Estimates, from a fitted model

# ML-estimated bulk modulus [GPa]; ML-estimated Debye temperature [kelvins]; ML-estimated melting point [K]; ML-estimated thermal conductivity [W/m·K]; ML-estimated atomic volume [Å³]
Ni3As = 177 330 1216 13.5 11.69
KAsS$_{3}$ (Pca2$_{1}$, no. 29) = 14.5 190 650 1.42 26.5
ZnSiSb$_{2}$ = 59 280 944 12.8 27.0
Nb$_{0.64}$Mo$_{0.36}$B$_{2}$ = 285 820 3017 67 8.80
cesium zinc trifluoride (CsZnF$_{3}$) = 43.3 270 991 2.01 17.15
SnAlLi = 47.5 370 966 9.6 21.7
Ni$_{0.1}$Co$_{0.9}$ = 182 450 1664 92 11.19
Ir$_{2}$NaO$_{6}$ = 137 360 1267 9.1 11.91
Ni2CaTl2(CuO4)2 = 136 330 1354 2.20 11.60
Zr$_{0.19}$Ta$_{0.81}$B$_{2}$ = 302 680 3362 70 9.06
Bi$_{2}$Fe$_{4}$YAsO$_{13}$ = 127 390 1411 2.62 12.56
LiW = 97 290 1570 38.8 15.74
V$_{0.9312}$Nb$_{0.0388}$Sb$_{2}$ = 87 260 1275 3.86 20.4
Sr$_{6}$Ni$_{3}$Ge$_{6}$W$_{2}$O$_{27}$ = 99 390 1661 1.58 13.64
Nd10Ti6Cu2O29 = 158 460 2064 2.20 12.20
zirconium monogermanide (ZrGe) = 130 420 2258 16.2 18.64
Sc5Ga9Os4 = 136 310 1602 11.8 16.21
C$_{2}$CoLi$_{2}$O$_{6}$ (R$\bar{3}$m, no. 166) = 73 540 1047 2.92 9.60
RhSiO (Pca2$_{1}$, no. 29) = 205 530 1604 12.4 12.19
RuNi2 = 240 480 1689 61 11.89
TaC$_{0.7455}$N$_{0.2485}$ = 354 540 3713 48.0 10.86
GaLa$_{3}$O$_{6}$ = 125 380 2190 2.80 15.77
Rb2Ce(PO4)2 (P21/c) = 47.0 330 1284 2.37 16.42
cesium magnesium fluoride (CsMgF$_{3}$) = 44.4 320 1124 2.28 16.58